Machine-learning estimates, not calculations

According to ML-predicted HSE06, Lu on the Hf site paired with O in place of one Hf atom in monoclinic HfO2 (P21/c) has a binding energy of the neutral pair of 1.58 eV.

According to surrogate HSE06, W_Si bound to a nearest-neighbour Si vacancy carrying total charge 0 in SiC (4H) has a kinetic barrier to long-range diffusion of 5.78 eV.